# Surrogate-model predictions for real and hypothetical materials (not calculations)

[ML-DFT (r2SCAN)] Ni2Co in Cm: minimum unscreened plasma frequency = 6.2 eV
[ML-DFT (r2SCAN)] Ca3Pd4In2 in C2/m: minimum unscreened plasma frequency = 3.3 eV
[ML-DFT (r2SCAN)] Sr2Ta in P4/mmm: minimum unscreened plasma frequency = 1.5 eV
[ML-DFT (r2SCAN)] ordered Mg0.5Zn0.5Pd in I4/mmm: minimum unscreened plasma frequency = 6.0 eV
[ML-DFT (r2SCAN)] BaAg4Zn in P-6m2: minimum unscreened plasma frequency = 4.3 eV
[ML-DFT (r2SCAN)] Sr2Ga2Sn3 in Cmcm: minimum unscreened plasma frequency = 2.8 eV
[ML-DFT (r2SCAN)] Ti3MoN4 in I4/mmm: minimum unscreened plasma frequency = 5.5 eV
[ML-DFT (r2SCAN)] GaIr8Pt3Rh4 in Fmmm: minimum unscreened plasma frequency = 4.0 eV